Within ML-r2SCAN, a-Al2O3 with a Ga3W overlayer (remark: a learned potential made the glass) is found to have a unrelaxed work of separation of 0.64 J/m². the LaPd5–gallium nitride (0001) interface was studied in ML-r2SCAN, where its interface energy equals 0.91 J/m². amorphous Se57Al43 oxynitride with 14% N was studied in ML-r2SCAN (remark: a learned potential made the glass), where its formation energy equals -2.01 eV/atom. Within ML-r2SCAN+rVV10 with HSE06 band edges, titanium nitride (001) deposited on cuprous oxide (111) is found to have an electron barrier of 0.61 eV.